# Predictions of a model fitted to DFT

We ran ML-r2SCAN+rVV10 with HSE06 band edges on substitutional Sr on the Ag site in CaAgSbTe3 (P21/m) (defect formation energy minimized over growth conditions) (remark: further charges may be stable) and found that its formation energy with Fermi level in mid gap is 2.06 eV. When substitutional Yb on the Li site in LiBa2ReN4 (P21/m) (defect formation energy minimized over growth conditions) is calculated with ML-r2SCAN with HSE06 band edges (remark: further charges may be stable), the formation energy with Fermi level in mid gap is -0.40 eV. When a Zn antisite on the Pt site in ZnPtO3 (R-3) (defect formation energy minimized over growth conditions) is calculated with ML-r2SCAN with HSE06 band edges (remark: further charges may be stable), the formation energy with Fermi level in mid gap is 1.55 eV. When Al on Zr's site in La2Zr2O7 (C2/m) (in the growth that favours it most) is calculated with ML-r2SCAN with HSE06 band edges (remark: further charges may be stable), the formation energy with Fermi level in mid gap is 0.64 eV.